* In3Cd2Cs4FrH10 in R3m: ML-r²SCAN estimated E_gap 1.82 eV
* Ru11Sr4 in Immm: ML-r2SCAN+rVV10 E_form 0.20 eV atom⁻¹
* Nb2HfCdO8 in C2/c: ML-HSE (remark: without LO-TO splitting) ω_max(Γ) 858 cm^-1
* In0.125Al0.5Ga0.375P/In0.4375Ga0.5625As0.5Sb0.5 heterojunction grown on AlSb(001): ML-HSE06 + SOC (remark: this method failed a lab check) conduction band step from the first layer to the second layer -0.11 eV
* Al2PdGeN4 in P1: ML-HSE estimated E_gap 1.40 eV
* GaLiCSiN4 in I-4: ML-r2SCANh estimated E_gap 4.90 eV
* BaNi2BN3 in P-1: ML-r²SCAN effective mass of holes 2.02 m₀
* VP2S2 in P63/mmc, (0001) surface: ML-r2SCAN+rVV10 γ_surf 0.17 J/m2
* crystalline ScTiN2 on amorphous ZrO2 with 4.5 O/nm² between them: ML-r²SCAN (remark: a learned potential made the glass; this method failed a lab check) EWF 3.98 eV
* ZnHg2MgTe4 in I-4, Hg_Zn, growth conditions most conducive to defect formation: ML-r2SCAN+rVV10 with HSE06 band edges (remark: further charges may be stable) formation energy (E_F = E_g/2) 0.02 eV
* LaSc6Si6 in P2/c: ML-r²SCAN E_form -0.81 eV atom⁻¹
* LaLi2NaBr6(11-20) in R3: ML-r2SCAN+rVV10 ionization potential (IP) 7.38 eV
* face-centered cubic Ag, dilute Sn solute: ML-r²SCAN dissolution energy from the elemental solute 0.04 eV
* PdCl2 bilayer: ML-r2SCAN+rVV10 (remark: this method failed a lab check) work of adhesion 0.258 J/m2
* Fm-3m Li2O(111) on I-42m Ag2ZnSnS4(103): ML-r2SCAN+rVV10 (remark: this method failed a lab check) interfacial work of separation 0.54 J/m2
* C3H5AgOS2 in P2_1/c: ML-r2SCAN+rVV10 electron effective mass m* 2.30 m₀
* sodium trimetaphosphate (NaPO3), (130) surface plane: ML-RPBE ΔE_N (RPBE) 2.88 eV
* Ga2RuO5 in P-1: ML-r2SCAN, quasi-harmonic to first order α_V/3 at 300 K (r2SCAN) 5.9 ppm/K
* Ba5Au3Te in P4/nmm, (001) surface: an ML model of the study of adsorption in HSE06 (starting from r2SCAN's structures) O adsorption energy (HSE06) -1.40 eV
* Hf3Ca4O10 in I4/mmm, O_i, growth conditions most conducive to defect formation: ML-r2SCAN with HSE06 band edges (remark: further charges may be stable) formation energy (E_F = E_g/2) -0.15 eV
* GaOCl(010) in Pca2_1, from the bulk band edges: ML-HSE ionization potential (IP) 8.93 eV
* Ag2ReO3F3 in P3m1: ML-GW (G0W0 from r2SCAN) estimated E_gap 3.92 eV
* RhNi2Mn in I-4m2: ML-r²SCAN Drude plasma energy ħΩ_p 3.63 eV
* PuGaBeN3 in Cc: ML-r²SCAN E_form -1.01 eV atom⁻¹
* melt-quenched amorphous Co-B-Bi (35 at.% B and 14 at.% Bi, balance Co): ML-r²SCAN (remark: a learned potential made the glass) formation energy per atom (E_form) 0.11 eV atom⁻¹
* GaP/Al0.25Ga0.75As0.0625P0.9375 on GaP(001): ML-HSE06 + SOC (remark: this method failed a lab check) conduction band step from the first layer to the second layer -0.14 eV
* GaAs0.375Sb0.625/Al0.25Ga0.75As0.0625Sb0.9375 heterojunction grown on In0.6875Ga0.3125P(001): ML-HSE06 + SOC (remark: this method failed a lab check) conduction band step from the first layer to the second layer 0.10 eV
* Ti19Nb19Ru20S20 in P-1: ML-r²SCAN G 86 GPa
* HfGeSe3 in R-3, V_Ge[0], germanium chemical potential at its upper limit: ML-r2SCAN+rVV10 formation energy 0.66 eV
* ScBa3N3 in P6_3/m, H_i: ML-DD-RSH-CAM (remark: further charges may be stable) (+/0) CTL above the VBM 1.62 eV
* glassy Al-La-Si-Ti-O (cation ratio Al:La:Si:Ti = 61:17:16:6): ML-r²SCAN (remark: a learned potential made the glass) formation energy per atom (ΔE_f) -3.23 eV atom⁻¹
* glassy Si27.8Mg13.1O39.6N19.5: ML-r²SCAN (remark: a learned potential made the glass) estimated electronic gap counting tail states 3.41 eV